Machine-learning estimates, not calculations

- tetragonal SrTiO<sub>3</sub> in I4/mcm, No. 140, (C<sub>i</sub> + Nb<sub>Sr</sub>) complex: ML-predicted HSE06 (remark: shallow levels aren't counted) (+/0) charge transition level above the VBM 3.05 eV